# Estimates from a network trained on simulations (not calculations)

Calculations on a neutral holmium vacancy in Ho-Ir-Sn compound HoIrSn (No. 189) (Ho-rich chemical potentials) with ML-r2SCAN meta-GGA yield a formation energy of 4.10 eV. With ML-r2SCAN meta-GGA, we obtain for a neutral oxygen vacancy in TeSe3O9 (No. 147) (O-rich chemical potentials) a formation energy of 1.15 eV. With ML-r2SCAN meta-GGA, we obtain for a neutral N vacancy in Sr3InN (Pm-3m) (N-rich) a formation energy of 1.31 eV. With ML-r2SCAN meta-GGA, we obtain for a neutral oxygen vacancy in Mg2Zr5O12 (magnesium zirconium oxide) (No. 1) (O-rich chemical potentials) a formation energy of 6.37 eV. Calculations on a neutral oxygen vacancy in Y5O4(TeO3)2Br3 (No. 12) (O-rich chemical potentials) with ML-r2SCAN meta-GGA yield a formation energy of 3.51 eV. Calculations on a neutral zirconium vacancy in ZrHf3O8 (zirconium hafnium oxide) (No. 2) (Zr-rich chemical potentials) with ML-r2SCAN meta-GGA yield a formation energy of 15.69 eV. With ML-r2SCAN+rVV10, we obtain for a neutral bismuth vacancy in Bi3OTe3 (No. 176) (Bi-rich chemical potentials) a formation energy of -0.31 eV. Calculations on a neutral rhodium vacancy in La-Ni-Rh compound LaNiRh2 (No. 166) (Rh-rich chemical potentials) with ML-r2SCAN meta-GGA yield a formation energy of 1.52 eV. With ML-r2SCAN meta-GGA, we obtain for a neutral aluminum vacancy in Ru-Mg-Al compound RuMg5Al2 (No. 55) (Al-rich chemical potentials) a formation energy of 1.25 eV. Calculations on a neutral carbon vacancy in Hf3C2 (hafnium carbide) (No. 167) (C-rich chemical potentials) with ML-r2SCAN meta-GGA yield a formation energy of 2.50 eV. With ML-r2SCAN+rVV10, we obtain for a neutral tellurium vacancy in HgBe2Te3 (mercury beryllium telluride) (No. 9) (Te-rich chemical potentials) a formation energy of 2.05 eV. Calculations on a neutral bismuth vacancy in Y-Pt-Bi compound Y5PtBi2 (No. 62) (Bi-rich chemical potentials) with ML-r2SCAN meta-GGA yield a formation energy of 3.83 eV. Calculations on a neutral calcium vacancy in CaGe4N2 (No. 136) (Ca-rich chemical potentials) with ML-r2SCAN meta-GGA yield a formation energy of 4.22 eV. With ML-r2SCAN meta-GGA, we obtain for a neutral O vacancy in PtAl12O19 (P63/mmc) (O-rich) a formation energy of 4.99 eV. Calculations on a neutral antimony vacancy in Pt6AgSb (platinum silver antimonide) (No. 225) (Sb-rich chemical potentials) with ML-r2SCAN meta-GGA yield a formation energy of 1.93 eV. Calculations on a neutral hafnium vacancy in Hf-Rh-In compound Hf2Rh3In2 (No. 224) (Hf-rich chemical potentials) with ML-r2SCAN meta-GGA yield a formation energy of 2.58 eV. Calculations on a neutral lithium vacancy in LiAcSe2 (lithium actinium selenide) (No. 164) (Li-rich chemical potentials) with ML-r2SCAN meta-GGA yield a formation energy of 3.15 eV. With ML-r2SCAN meta-GGA, we obtain for a neutral zirconium vacancy in Zr-Ru-Ag compound Zr5Ru4Ag (No. 123) (Zr-rich chemical potentials) a formation energy of 2.49 eV. Calculations on a neutral antimony vacancy in CuPdSbSe3 (No. 19) (Sb-rich chemical potentials) with ML-r2SCAN meta-GGA yield a formation energy of 1.96 eV. Calculations on a neutral S vacancy in LiZn2GaS4 (I-42m) (S-rich) with ML-r2SCAN meta-GGA yield a formation energy of 3.53 eV. Calculations on a neutral scandium vacancy in LaScSnO5 (lanthanum scandium tin oxide) (No. 160) (Sc-rich chemical potentials) with ML-r2SCAN meta-GGA yield a formation energy of 13.65 eV. Calculations on a neutral zinc vacancy in CaZnTe2 (calcium zinc telluride) (No. 26) (Zn-rich chemical potentials) with ML-r2SCAN+rVV10 yield a formation energy of 2.51 eV. Calculations on a neutral nitrogen vacancy in ZnHf3N (zinc hafnium nitride) (No. 63) (N-rich chemical potentials) with ML-r2SCAN meta-GGA yield a formation energy of 4.66 eV. With ML-r2SCAN meta-GGA, we obtain for a neutral Zn vacancy in YZnInS4 (Imma) (Zn-rich) a formation energy of 4.05 eV.